# Properties predicted by machine learning for known or invented materials (not simulated directly)

Within ML-r²SCAN, Ra₂RhO₄ (I4/mmm, #139) is found to have an interband ε2 (1 eV) of 0.228.

Within ML-HSE06+SOC, the interface of GaP with Si₀.₂₈₁₂₅Ge₀.₆₅₆₂₅Sn₀.₀₆₂₅, strained to In₀.₆₂₅Al₀.₃₇₅P (001) is found to have a predicted first layer's gap of 1.22 eV.

ScCu₄In (F4̄3m, #216) was studied in ML-r²SCAN, where its lowest plasmon equals 12.5 eV.

Within ML-r²SCAN, SrPdCd₂ (Cmcm, #63) is found to have a states at Fermi level of 0.473 per eV per atom.

Within ML-r²SCAN, BaTh₆Cr (C2/c, #15) is found to have a log moment slope with log volume of 1.58.

Within ML-r2SCAN+SOC, KB₃Zn₂H₁₂ (Cmcm, #63) is found to have a r2SCAN gap with the coupling of 5.12 eV.

Cu2Pt3O8 (C2/m) was studied in ML-r2SCAN+U, where its highest phonon frequency equals 681 cm-1.

Cu₂FeGeS₄ (I4̄2m, #121) was studied in ML-r²SCAN, where its mean phonon frequency equals 212 cm-1.